Surrogate-model predictions for real and hypothetical materials (not simulated directly):

According to ML-RPBE, Co$_{13}$Ag$_2$ ($\bar{1}$13) [P$\bar{1}$] has a RPBE adsorption energy of O of -0.1 eV. According to an ML model of the study of adsorption in HSE06+D4 (starting from r²SCAN's structures), Ag$_2$Cu$_4$Hf$_3$Ge$_2$Sb$_4$ (010) [Cmmm] has a C adsorption energy (HSE06+D4) of 4.0 eV. According to ML-RPBE, the (30-1) surface of Ti8C4N3 [C2/m] has a RPBE adsorption energy of H of -0.7 eV. According to ML-RPBE, Cd$_7$Ag$_5$K (010) [Imm2] has a RPBE adsorption energy of N of 1.7 eV. At the ML-BEEF-vdW, on RPBE's structures level, MnTiB$_2$ (102) [Pmc2$_1$] shows an energy of adsorption E$_{ad}$ of oxygen at the BEEF-vdW level of -1.9 eV. At the ML-RPBE level, Ga$_3$Cu$_{10}$ (10$\bar{1}$0) [P6$_3$/m] shows a RPBE adsorption energy of O of 0.6 eV. At the ML-RPBE level, InPdBa (100) [P2$_1$3] shows a RPBE adsorption energy of N of 0.6 eV. At the ML model of the study of adsorption in HSE06+D4 (starting from r²SCAN's structures) level, the (100) surface of Sr3Al [Pmmn] shows a H adsorption energy (HSE06+D4) of -0.9 eV. At the ML-RPBE level, the (10-12) surface of Cr8IrC7 [P-6m2] shows a RPBE adsorption energy of H of -0.7 eV. According to ML-r2SCAN, BiAu$_3$Ba$_6$ (001) [P2$_1$/m] has a ΔE_H* (r2SCAN) of -0.6 eV. According to ML-RPBE, In$_2$Mo$_2$C (20$\bar{2}$3) [P6$_3$/mmc] has a RPBE adsorption energy of O of -0.7 eV. At the ML-BEEF-vdW, on RPBE's structures level, PtSc (010) [Cmmm] shows an energy of adsorption E$_{ad}$ of oxygen at the BEEF-vdW level of -1.3 eV.